Calculated results with some random noise added

C on Al's site next to a vacancy of Al in corundum (Al2O3) was studied in approximate HSE06 (remark: v_Al can rearrange into a lower defect), where its association energy for C_Al(+1) + v_Al(-3) → C_Al–v_Al(-2) equals 1.85 eV.
Within approximate HSE06, the As_Ge–V_Ge complex with charge -2 in germanium (unpaired electrons: 1) (remark: At the lowest form or the saddle a carrier is only weakly bound, and spreads over much of the supercell; The program warned of excitonic_instability at the lowest form or on the highest hop, so an electronic state may not be the lowest) is found to have a migration barrier (in all three dimensions) of 0.91 eV.
The O_C-V_C complex in 3C-SiC was studied in approximate HSE06, where its reaction energy gain for O_C(+2) + v_C(+2) → O_C–v_C(+4) equals -1.5 eV.
Substitutional Be on the In site and a single Zn atom replacing In side by side in zinc-blende InP (F-43m) was studied in approximate HSE06 (remark: the host may rearrange around Be_In–Zn_In(0)), where its neutral complex dissociation energy equals 0.54 eV.
Within approximate HSE06, the Mg_Al-Mg_Al complex in wurtzite AlN is found to have a pair binding energy (Mg_Al(0) + Mg_Al(0) + h⁺ → Mg_Al–Mg_Al(+1)) of 0.38 eV.
Within approximate HSE06, a H_i interstitial next to an oxygen interstitial in monoclinic ZrO2 is found to have a ε(+1/-1) − E_V of 1.37 eV.
Within approximate HSE06, a complex of Mg at a Si site and a V_O vacancy in low quartz (SiO2) is found to have a transition level above valence band (0/-1) of 4.61 eV.
The nearest-neighbour configuration of an empty Hf lattice site and W occupying one Hf site in monoclinic HfO2 was studied in approximate HSE06 (remark: W_Hf–v_Hf(+2) can rearrange into a lower defect; the host may rearrange around W_Hf–v_Hf(+2); a lower state of W_Hf–v_Hf(+2) may be missing; W_Hf–v_Hf can rearrange into a lower defect; the host may rearrange around v_Hf(0)), where its binding energy (positive if they attract) (W_Hf(+2) + v_Hf(0) → W_Hf–v_Hf(+2)) equals -0.41 eV.